magnesium zinc manganese fluoride MgZnMnF6 in P-31c, (0001) facet, from the bulk band edges | ML-DFT-HSE06 | ionization potential 8.0 eV
CaNi2Mn2 intermetallic in I4/mmm, (001) facet | ML-DFT-r2SCAN | work function 2.4 eV
AcH2(111) [Fm-3m]/MgV2O6(001) [C2/m] interface | ML-r²SCAN+rVV10 with HSE06 band edges (remark: this method failed a lab check) | electron barrier 0.5 eV
Sc8Ga2Sn intermetallic in Pm | ML-DFT-r2SCAN | plasma frequency 1.3 eV
a-(Ta2O5)0.323(In2O3)0.252(HfO2)0.425 | ML-DFT-r2SCAN (remark: a learned potential made the glass) | static dielectric constant 18
junction between BiAl0.75Sc0.25O3 and KTaO3 on a (001) BaSnO3 substrate | an ML model of a dielectric-dependent hybrid + SOC (remark: this method failed a lab check) | hole barrier from the first layer into the second 0.5 eV
Ga(010)/1L-SnO contact | ML-r²SCAN+rVV10 with HSE06 band edges (remark: this method failed a lab check) | electron barrier 1.6 eV
MnCo2Te5Ir2W in P-6 | ML-r²SCAN+rVV10 | formation energy -0.1 eV per atom
KHg2Cl5 in P21/m | ML-r²SCAN+rVV10 | mean electron effective mass 0.6 electron masses
BeGeSb2(001) in I-42d, from the bulk band edges | ML-DFT-HSE06 | ionization potential 4.8 eV
N in Cu at 800 K | ML-DFT-r2SCAN | free energy of segregation to grain boundaries -0.6 eV
Mn2ZnGa3Cu5Pt8 in P21/m | ML-DFT-r2SCAN | estimated band gap 0.0 eV